Formula & Space group & Functional & Formation energy [eV per atom] \\
\hline
Sm3Re4Po13 & Pm-3n & ML-r2SCAN meta-GGA & -0.30 \\
cubic NaErSe$_2$ & Fd$\bar{3}$m, no. 227 & ML-r2SCAN+rVV10 & -1.99 \\
triclinic CuC$_3$N$_3$H$_4$Cl & P$\bar{1}$, no. 2 & ML-r2SCAN+rVV10 & -0.12 \\
Fe2CuInS6 & Pbam & ML-r2SCAN+rVV10 & -0.43 \\